Estimates, from a fitted model

# ML-estimated static dielectric constant; ML-estimated linear thermal expansion coefficient [10⁻⁶ K⁻¹]
Gd2MnCoS6 19.7, 13.9
Ca$_4$LaAs$_3$O$_{10}$ 12.0, 13.0
Cd0.3Sn1.7HO4 13.0, 8.3
Ti$_{1.02}$S$_{1.88}$Se$_{0.12}$ 87, 17.3
OI0.95F0.05 [Fm-3m] 8.6, 30.1
BeMoH$_8$O$_8$ 4.97, 28.9
PbTi$_{0.5}$Hf$_{0.5}$O$_3$ 383, 6.5
Zn$_{0.05}$Cd$_{0.95}$O 18.8, 13.6
KZnTaH$_{12}$O$_{10}$ 7.3, 24.0
orthorhombic Y$_2$Ti$_3$Ga$_2$O$_{12}$ [Fmm2] 27.7, 9.3
SrSn(SiO3)3 7.3, 3.5
Sm$_3$Fe$_2$F$_{15}$ 9.1, 11.5
Tl$_{0.9}$Cs$_{0.1}$Cr$_5$S$_8$ 15.9, 11.4
Ba$_2$BSbO$_6$ 13.2, 11.3
Sr$_2$TiIrO$_6$ 25.6, 8.5
tetragonal AlLi$_{0.97}$Na$_{0.03}$Se$_2$ [I-42d] 7.1, 10.7
BaCe$_{0.26}$Sn$_{0.74}$O$_3$ 22.5, 8.7
Tl4SnO8 20.1, 8.4
AlMnO3 12.5, 7.3
AgBiF4 19.7, 21.7
P$_{0.9}$BAs$_{0.1}$ 9.4, 3.3
ErRuNbO$_6$ 23.5, 6.2
Ca$_4$As$_2$O$_9$ 9.1, 10.5
Al0.41Sc0.59N 30.0, 7.7
Cu3InS3 [R3c] 14.7, 12.2
Ba$_3$P$_3$FO$_{10}$ 8.0, 16.1
Fe2.84Al0.06V0.02O4 22.3, 10.2
Ba$_3$CoP$_3$O$_{12}$ 8.5, 12.3
CsK2InV2O8 9.5, 20.0
Gd$_2$LuNbO$_7$ 28.0, 8.9
CeMo$_3$O$_{11}$ 10.5, 7.7
Y3WN5 19.6, 7.0